1. Sr₂CsSbO₅ (Immm, no. 71): ML-r2SCAN + spin-orbit coupling conduction spin splitting 0.0 meV